{"compound": "Y2Ti3O7S2", "space_group": "Cmc21", "method": "ML-r2SCAN meta-GGA", "ε_∞": 6.10}
{"compound": "Ag16B15AsSe32", "space_group": "I-4", "system": "(110) surface plane", "method": "ML-r2SCAN meta-GGA", "specific surface energy [J m⁻²]": 0.20}
{"compound": "La8GdTm7Te8O16", "space_group": "P-1", "method": "ML-HSE06 hybrid DFT", "remark": "4f levels left out", "estimated band gap [eV]": 2.18}
{"compound": "AgGa5Al4", "space_group": "C2/m", "system": "(20-1) surface", "method": "ML-DFT (PBEsol)", "work function Φ [eV]": 4.22}
{"compound": "Zn5SeS4", "space_group": "I-4m2", "system": "Co substitutional on Zn, at the allowed chemical potentials that minimize its formation energy", "method": "ML-r2SCAN with HSE06 band edges", "remark": "further charges may be stable", "formation energy (E_F = E_g/2) [eV]": 0.11}
{"compound": "A15 W(100) contact to α-Li2O(111)", "method": "ML-r2SCAN+rVV10 with HSE06 band edges", "remark": "this method failed a lab check", "n-SBH [eV]": 2.98}
{"compound": "interface of InxGa1−xAs (x = 0.625) with AlxGa1−xAs (x = 0.75) on a (110) GaAs substrate", "method": "ML-HSE06 + spin-orbit coupling", "remark": "this method failed a lab check", "CBO (second layer − the first layer) [eV]": 0.65}
{"compound": "PdSb2S", "space_group": "P-3m1", "method": "ML-r2SCAN+D4", "formation energy per atom [eV per atom]": -0.27}
{"compound": "ML BiOI supported on NbSe2", "method": "ML-r2SCAN+rVV10 with HSE06 band edges", "remark": "this method failed a lab check", "n-SBH [eV]": 0.89}
{"compound": "manganese in molybdenum at 600 K", "method": "ML-r2SCAN meta-GGA", "segregation free energy at grain boundaries (ΔF_seg) [eV]": -0.39}
{"compound": "Mn3VO8", "space_group": "Cmc21", "system": "neutral O vacancy, O-rich", "method": "ML-r2SCAN+U", "E_form [eV]": 1.75}
{"compound": "yttrium orthophosphate (YPO4)", "space_group": "I41/amd", "system": "Zr substitutional on Y, at the allowed chemical potentials that minimize its formation energy", "method": "ML-r2SCAN with HSE06 band edges", "remark": "further charges may be stable", "formation energy (E_F = E_g/2) [eV]": 0.30}
{"compound": "LiCd2AlAs2Se", "space_group": "P2/m", "system": "neutral Se vacancy, Se-rich", "method": "ML-r2SCAN meta-GGA", "E_form [eV]": 3.73}
{"compound": "interface of Si0.6875Ge0.28125Sn0.03125 with Si1−xGex (x = 0.0625) on a (001) Ge substrate", "method": "ML-HSE06 + spin-orbit coupling", "remark": "this method failed a lab check", "VBO (first layer − the second layer) [eV]": 0.11}
{"compound": "Ba3Co2F12", "space_group": "Pn-3m", "method": "ML-r2SCAN+rVV10", "estimated band gap [eV]": 1.76}
{"compound": "glassy S0.42Ge0.28Te0.18Sb0.12", "method": "ML-r2SCAN with HSE06's shift", "remark": "a learned potential made the glass; this method failed a lab check", "estimated optical band gap E_g from the Tauc plot [eV]": 1.13}